Estimates from a network trained on simulations for possibly hypothetical materials (not simulated directly)

Ta8Ti8GaCo8W7 [F-43m]; ML-DFT-r2SCAN; total solar absorptance of an opaque surface 39.3 %
AlPd2Pt [Cmcm]; ML-DFT-r2SCAN; total solar absorptance of an opaque surface 36.4 %
TaAgFeCu [F-43m]; ML-DFT-r2SCAN; total solar absorptance of an opaque surface 41.9 %
Ca18Zn4Co2RhAu2 [Pmmn]; ML-DFT-r2SCAN; total solar absorptance of an opaque surface 36.8 %
TiRuMgAl [P4mm]; ML-DFT-r2SCAN; total solar absorptance of an opaque surface 46.1 %
SrCuSi3 [P31m]; ML-DFT-r2SCAN; total solar absorptance of an opaque surface 46.6 %
LaW2Bi [P6_3/mmc]; ML-r2SCAN+rVV10; total solar absorptance of an opaque surface 48.0 %
Ba2SrIr [Cmcm]; ML-DFT-r2SCAN; total solar absorptance of an opaque surface 53.0 %